Machine-learning estimates, not calculations

Q: What does estimated HSE06 give for the vacancy-manganese pair (V<sub>B</sub>–Mn<sub>i</sub>) in h-boron nitride (remark: shallow levels aren't counted)?
A: The trap depth E<sub>c</sub> − E<sub>t</sub> (-/2-) is 0.45 eV.

Q: What does ML-HSE06 give for As on Si's site next to interstitial Fe in zinc-blende SiGe (space group F-43m) (an ordered alloy) (remark: shallow levels aren't counted)?
A: The trap depth E<sub>c</sub> − E<sub>t</sub> (2+/+) is 0.96 eV.

Q: What does ML-HSE06 give for S on N's site next to interstitial O in wurtzite GaN (space group P63mc) (remark: shallow levels aren't counted)?
A: The trap depth E<sub>c</sub> − E<sub>t</sub> (+/-) is 1.2 eV.

Task: estimate the estimated HSE06 result for the selenium-fluorine pair (Se<sub>O</sub>–F<sub>i</sub>) in alpha-quartz silica (space group P3<sub>2</sub>21, no. 154) (remark: shallow levels aren't counted).
Answer: trap depth E<sub>c</sub> − E<sub>t</sub> (0/-) 4.34 eV

Q: What does surrogate HSE06 give for the sulfur-tantalum pair (S<sub>O</sub>–Ta<sub>Hf</sub>) in ordered Hf<sub>0.5</sub>Zr<sub>0.5</sub>O<sub>2</sub> (space group Pc, no. 7) (ordered alloy phase) (remark: shallow levels aren't counted)?
A: The trap depth E<sub>c</sub> − E<sub>t</sub> (7+/5+) is 4.65 eV.

Q: What does estimated HSE06 give for the vacancy-oxygen pair (V<sub>Al</sub>–O<sub>i</sub>) in alpha-alumina (remark: shallow levels aren't counted)?
A: The trap depth E<sub>c</sub> − E<sub>t</sub> (-/2-) is 5.7 eV.

Q: What does ML-estimated HSE06 give for the lanthanum-tantalum pair (La<sub>Ca</sub>–Ta<sub>Ca</sub>) in fluorite calcium fluoride (remark: shallow levels aren't counted)?
A: The trap depth E<sub>c</sub> − E<sub>t</sub> (2+/+) is 1.95 eV.

Task: estimate the ML-predicted HSE06 result for the cadmium-iron pair (Cd<sub>Hf</sub>–Fe<sub>Hf</sub>) in polar orthorhombic hafnium oxide (space group Pca2<sub>1</sub>, no. 29) (remark: shallow levels aren't counted).
Answer: trap depth E<sub>c</sub> − E<sub>t</sub> (3-/4-) 2.34 eV

Task: estimate the estimated HSE06 result for the calcium-hydrogen pair (Ca<sub>Sn</sub>–H<sub>i</sub>) in cassiterite (tin dioxide) (remark: shallow levels aren't counted).
Answer: trap depth E<sub>c</sub> − E<sub>t</sub> (+/0) 2.25 eV

Task: estimate the estimated HSE06 result for the calcium-iodine pair (Ca<sub>Ga</sub>–I<sub>O</sub>) in beta-gallium oxide (space group C2/m, no. 12) (remark: shallow levels aren't counted).
Answer: trap depth E<sub>c</sub> − E<sub>t</sub> (2+/+) 3.15 eV

Q: What does estimated HSE06 give for the silver-arsenic pair (Ag<sub>Zn</sub>–As<sub>In</sub>) in InGaZnO<sub>4</sub> (IGZO) (space group P2/m, no. 10) (ordered alloy phase) (remark: shallow levels aren't counted)?
A: The trap depth E<sub>c</sub> − E<sub>t</sub> (2+/+) is 2.54 eV.

Q: What does estimated HSE06 give for S on O's site next to Y on In's site in bixbyite In2O3 (space group Ia-3) (remark: shallow levels aren't counted)?
A: The trap depth E<sub>c</sub> − E<sub>t</sub> (4+/2+) is 1.73 eV.

Q: What does ML-HSE06 give for Sr on Zr's site next to W on Zr's site in monoclinic ZrO2 (space group P21/c) (remark: shallow levels aren't counted)?
A: The trap depth E<sub>c</sub> − E<sub>t</sub> (2-/3-) is 0.01 eV.

Task: estimate the ML-HSE06 result for the gallium-zinc pair (Ga<sub>Mg</sub>–Zn<sub>Mg</sub>) in MgO (magnesium oxide) (remark: shallow levels aren't counted).
Answer: trap depth E<sub>c</sub> − E<sub>t</sub> (+/-) 0.91 eV

Task: estimate the ML-HSE06 result for the titanium-nickel pair (Ti<sub>Hf</sub>–Ni<sub>i</sub>) in HfSiO<sub>4</sub> (hafnium silicate) (space group I4<sub>1</sub>/amd, no. 141) (remark: shallow levels aren't counted).
Answer: trap depth E<sub>c</sub> − E<sub>t</sub> (-/2-) 1.12 eV

Q: What does surrogate HSE06 give for the gallium-sulfur pair (Ga<sub>Ge</sub>–S<sub>O</sub>) in rutile germanium dioxide (space group P4<sub>2</sub>/mnm, no. 136) (remark: shallow levels aren't counted)?
A: The trap depth E<sub>c</sub> − E<sub>t</sub> (0/-) is 2.36 eV.